## tetragonal magnesium nickel molybdenum oxide (Mg2NiMoO6) (I4/m), at 300 K
ML-r²SCAN+U results
isotopically pure lattice thermal conductivity: 4.6 W/(m K)

## rhombohedral ScSi2SnIr4 (R-3m)
ML-r2SCAN meta-GGA results
formation energy: -0.65 eV/atom